Calculated results with some random noise added

With approximate HSE, we obtain for the F_O–S_O center in monoclinic HfO2 (remark: a level of F_O–S_O may be missing) an association energy ((F_O-S_O)^{-1} from F_O^{0} + S_O^{-1}, energy released on pairing) of 0.86 eV.